Machine-learning estimates, not calculations

surrogate DFT-HSE06 predicts that the Y-Na pair (Y_{Hf}–Naᵢ) in monoclinic hafnium dioxide has a pair binding energy (Y_{Hf} (q = 0) + Naᵢ (q = +1) ⇌ (Y_{Hf}–Naᵢ) (q = +1), positive = bound) of 0.14 eV. ML-DFT-HSE06 gives the Mo-Cl pair (Mo_{Zn}–Clᵢ) in zincite (zinc monoxide) a pair binding energy (Mo_{Zn} (q = +3) + Clᵢ (q = +1) ⇌ (Mo_{Zn}–Clᵢ) (q = +4), positive = bound) of -1.48 eV. estimated DFT-HSE06 predicts that the In-K pair (In_{Si}–Kᵢ) in diamond cubic elemental silicon has a pair binding energy (In_{Si} (q = -1) + Kᵢ (q = +1) ⇌ (In_{Si}–Kᵢ) (q = 0), positive = bound) of 0.61 eV. estimated DFT-HSE06 gives the Zr-vacancy pair (Zr_{Mg}–Vac_{O}) in periclase (magnesium monoxide) a pair binding energy (EF at the VBM, positive = bound) of -1.99 eV. ML-DFT-HSE06 predicts that Al on Hf's site next to F on O's site in HfSiO4 [I41/amd] has a pair binding energy (EF at the VBM, positive = bound) of 0.14 eV. ML-estimated DFT-HSE06 gives the N-F pair (N_{Se}–Fᵢ) in zinc-blende ZnSe [No. 216] a pair binding energy (neutral defects, positive = bound) of 1.47 eV. ML-DFT-HSE06 predicts that the Si-Cr pair (Si_{La}–Crᵢ) in hexagonal lanthanum(III) oxide has a pair binding energy (EF at midgap, positive = bound) of 0.79 eV. ML-estimated DFT-HSE06 gives the Cl-Ge pair (Cl_{S}–Ge_{Zn}) in zinc-blende ZnS a pair binding energy (Cl_{S} (q = +1) + Ge_{Zn} (q = 0) + 2 e⁻ ⇌ (Cl_{S}–Ge_{Zn}) (q = -1), positive = bound) of 0.63 eV. surrogate DFT-HSE06 predicts that Mn on Ga's site next to Zr on Ga's site in β-Ga2O3 [C2/m] has a pair binding energy (Mn_{Ga} (q = 0) + Zr_{Ga} (q = +1) ⇌ (Mn_{Ga}–Zr_{Ga}) (q = +1), positive = bound) of 0.13 eV. ML-DFT-HSE06 predicts that the C-H pair (C_{Ce}–Hᵢ) in ceria (cerium(IV) oxide) has a pair binding energy (C_{Ce} (q = -2) + Hᵢ (q = +1) ⇌ (C_{Ce}–Hᵢ) (q = -1), positive = bound) of 1.97 eV. estimated DFT-HSE06 predicts that the Nb-Be pair (Nb_{Al}–Beᵢ) in α-aluminium oxide has a pair binding energy (Nb_{Al} (q = -2) + Beᵢ (q = 0) ⇌ (Nb_{Al}–Beᵢ) (q = -2), positive = bound) of 1.61 eV. ML-predicted DFT-HSE06 predicts that the Ga-W pair (Ga_{Zr}–W_{Zr}) in monoclinic zirconium oxide [No. 14] has a pair binding energy (Ga_{Zr} (q = -1) + W_{Zr} (q = +2) ⇌ (Ga_{Zr}–W_{Zr}) (q = +1), positive = bound) of 0.74 eV. ML-DFT-HSE06 gives C on O's site next to Sc on Ti's site in anatase TiO2 [I41/amd] a pair binding energy (C_{O} (q = -2) + Sc_{Ti} (q = -1) ⇌ (C_{O}–Sc_{Ti}) (q = -3), positive = bound) of -0.62 eV. ML-estimated DFT-HSE06 gives Te on Ge's site next to Zn on Ge's site in diamond-cubic Ge [Fd-3m] a pair binding energy (Te_{Ge} (q = +2) + Zn_{Ge} (q = -2) ⇌ (Te_{Ge}–Zn_{Ge}) (q = 0), positive = bound) of 1.45 eV. surrogate DFT-HSE06 predicts that Na on Si's site next to S on O's site in α-quartz SiO2 [P3221] has a pair binding energy (Na_{Si} (q = 0) + S_{O} (q = +1) ⇌ (Na_{Si}–S_{O}) (q = +1), positive = bound) of 6.14 eV. ML-estimated DFT-HSE06 gives the Lu-S pair (Lu_{Ga}–S_{N}) in wurtzite gallium mononitride [No. 186] a pair binding energy (Lu_{Ga} (q = 0) + S_{N} (q = +1) ⇌ (Lu_{Ga}–S_{N}) (q = +1), positive = bound) of -0.16 eV.